Machine-learning estimates, not calculations

1. Pm-3n W(100) on R-3c InF3(10-14): surrogate r²SCAN+rVV10 (remark: this method failed a lab check: work of separation) work of separation 2.39 J/m2
2. tungsten carbide (101̄0)/Ti₃AlC(100) interface: surrogate r²SCAN+rVV10 work of separation 4.64 J/m2
3. Hf₃Ge₂(111)/arsenic telluride (001) interface: surrogate r²SCAN+rVV10 (remark: this method failed a lab check: work of separation) work of separation 2.53 J/m2
4. trititanium aluminide (101̄0)/niobium ditelluride (201̄) interface: surrogate r²SCAN+rVV10 work of separation 1.91 J/m2
5. TaN-terminated ditantalum nitride (112̄1) with a palladium(111) overlayer: surrogate r²SCAN+rVV10 (remark: this method has passed no lab check, and failed one on pairs that react) work of separation 4.6 J/m2
6. Mo-terminated dimolybdenum boride (001) with a hafnium(0001) overlayer: surrogate r²SCAN+rVV10 (remark: this method has passed no lab check, and failed one on pairs that react) work of separation 4.75 J/m2
7. P-62m TaN(10-11) on Fm-3m Pb(100): surrogate r²SCAN+rVV10 work of separation 1.42 J/m2
8. pentatitanium trisilicide (101̄0) with a zinc(0001) overlayer: surrogate r²SCAN+rVV10 (remark: this method has passed no lab check, and failed one on pairs that react) work of separation 2.13 J/m2